# Values estimated by a neural network for materials that may not exist

Calculations on a Sn_O center in xenotime erbium phosphate with ML-hybrid DFT (HSE06) (remark: further charges may be stable; 4f levels left out) yield a (0/+) thermodynamic transition level above the valence band edge of 3.41 eV.